ML-DFT-r2SCAN gives Sn$_{4}$TiSr$_{3}$O$_{12}$ in Fm$\bar{3}$m, #225 a predicted E$_{gap}$ of 0.0 eV.

ML-r2SCAN+rVV10 gives a-Ca$_{0.83}$Ge$_{0.17}$O$_{1.17}$ (remark: a learned potential made the glass) a Young's modulus of elasticity of 71 GPa.

ML-DFT-r2SCAN gives InAl$_{6}$Mg$_{3}$CaSi$_{3}$As$_{11}$ in P3m1, #156 a predicted E$_{gap}$ of 0.7 eV.

ML-r2SCAN+rVV10 gives SnGa$_{2}$PbS$_{6}$ in C2/c, #15 a bulk modulus of 56 GPa.

ML-DFT-r2SCAN predicts that a Ni$_{3}$Bi gate on a-Al$_{2}$O$_{3}$ (remark: a learned potential made the glass; this method failed a lab check) has an effective metal work function of 4.2 eV.

ML-r2SCAN+U predicts that V$_{2}$NiTeO$_{8}$ in P2$_{1}$/c, #14 has a shear elastic modulus of 36 GPa.

ML-DFT-r2SCAN predicts that the SnMgLa$_{2}$O$_{6}$(0001) surface in R$\bar{3}$, #148 has an IP of 4.7 eV.

ML-HSE06+D3 gives U$_{2}$BaCs$_{2}$Se$_{7}$ in I4/mmm, #139 a formation energy of -1.6 eV atom⁻¹.